ML estimates for known or invented materials (not simulated directly):

We ran ML-HSE06 + spin-orbit coupling on In0.4375Ga0.5625P/Si0.96875Sn0.03125 on Ge(001) (remark: this method failed a lab check) and found that its hole barrier from the first layer into the second is -0.34 eV.

We ran ML-HSE06 + spin-orbit coupling on the Al0.8125In0.1875Sb/AlSb0.5625As0.4375 heterojunction, (001) orientation, at the in-plane lattice constant of InAs (remark: this method failed a lab check) and found that its hole barrier from the first layer into the second is 0.34 eV.

When the In0.125Al0.875As0.5P0.5/Ga0.9375Al0.0625Sb heterojunction, (001) orientation, at the in-plane lattice constant of In0.9375Al0.0625As is calculated with ML-HSE06 + spin-orbit coupling (remark: this method failed a lab check), the hole barrier from the first layer into the second is -0.93 eV.

When the Ga0.9375Al0.0625N/Ga0.8125In0.1875N heterojunction, (0001) orientation, at the in-plane lattice constant of Al0.8125Ga0.1875N is calculated with ML-HSE06 + spin-orbit coupling (remark: this method failed a lab check), the hole barrier from the first layer into the second is -0.34 eV.

We ran ML-HSE06 + spin-orbit coupling on the Si/GaAs heterojunction, (001) orientation, at the in-plane lattice constant of Si0.5Ge0.5 (remark: this method failed a lab check) and found that its hole barrier from the first layer into the second is -0.27 eV.

We ran ML-HSE06 + spin-orbit coupling on the GaP/Ga0.125Al0.875As heterojunction, (001) orientation, at the in-plane lattice constant of GaAs (remark: this method failed a lab check) and found that its hole barrier from the first layer into the second is 0.22 eV.

We ran ML-HSE06 + spin-orbit coupling on In0.125Al0.625Ga0.25N/Al0.25Ga0.75N on Cd0.1875Zn0.8125O(0001) (remark: this method failed a lab check) and found that its hole barrier from the first layer into the second is -0.16 eV.

We ran ML-HSE06 + spin-orbit coupling on the Ga0.875In0.125As/CdSe0.25S0.75 heterojunction, (110) orientation, at the in-plane lattice constant of GaAs (remark: this method failed a lab check) and found that its hole barrier from the first layer into the second is 1.11 eV.

When the In0.5625Ga0.4375As0.5P0.5/AlSb0.3125P0.6875 heterojunction, (001) orientation, at the in-plane lattice constant of GaAs is calculated with ML-HSE06 + spin-orbit coupling (remark: this method failed a lab check), the hole barrier from the first layer into the second is 0.06 eV.

When the Al0.1875Ga0.8125As0.75P0.25/GaAs heterojunction, (001) orientation, at the in-plane lattice constant of In0.375Al0.625As is calculated with ML-HSE06 + spin-orbit coupling (remark: this method failed a lab check), the hole barrier from the first layer into the second is -0.15 eV.

We ran ML-HSE06 + spin-orbit coupling on the Ga0.1875Al0.8125N/Al0.875In0.125N heterojunction, (10−10) orientation, at the in-plane lattice constant of ZnO (remark: this method failed a lab check) and found that its hole barrier from the first layer into the second is -0.01 eV.

We ran ML-HSE06 + spin-orbit coupling on the Ga0.25In0.75As/Ga0.125In0.875As heterojunction, (001) orientation, at the in-plane lattice constant of InP (remark: this method failed a lab check) and found that its hole barrier from the first layer into the second is -0.04 eV.